Estimates, from a fitted model

# ML-estimated atomic volume [Å^3]; ML-estimated coefficient of thermal conductivity [W/m·K]
Fe(IO3)2: 14.55, 2.30
CoMn3V8Se16 (space group Fd-3m): 19.44, 2.11
SrSbIO2: 22.4, 1.20
TiNi2Tl: 14.44, 9.1
LaBaCuS3: 24.5, 1.07
Fe0.25TiSe0.63S1.37: 18.60, 1.84
CuHgGe4N4O4: 13.43, 3.81
CsTmMn2Si2S8: 23.9, 1.08